CrRh6Ga4Al (space group Immm) | ML-r2SCAN meta-GGA | predicted band gap: 0.00 eV
As(01-12)/ML HfS2 contact | ML-r2SCAN+rVV10 | unrelaxed work of separation: 0.34 J/m²
SrSnV2O8 (space group C2/m), (101) surface, from the bulk band edges | ML-r2SCAN meta-GGA | ionization energy: 7.95 eV
Y3ZnSn3 (space group C2/m) | ML-r2SCAN meta-GGA | plasma frequency: 2.20 eV
Li2CaTlGeF11 (space group P3m1), calculated at 300 K | ML-r2SCAN meta-GGA | isotopically pure lattice thermal conductivity: 1.73 W/(m K)
Ga0.6875In0.3125As/InP0.875As0.125 interface, strained to In0.375Ga0.625As (001) | ML-HSE06+SOC (remark: this method failed a lab check) | electron barrier from the first layer into the second: 0.18 eV
amorphous GaAsSbSe (atomic ratio Ga:As:Sb:Se = 24:9:36:31) | ML-r2SCAN+D3 (remark: a learned potential made the glass) | predicted gap without tail states: 1.30 eV
amorphous Ta–Si–Al–O–N (16.3 at.% Ta, 8.8 at.% Si, 8.8 at.% Al, 55.6 at.% O and 10.6 at.% N) | an ML model of a learned potential | density: 5.16 g/cm³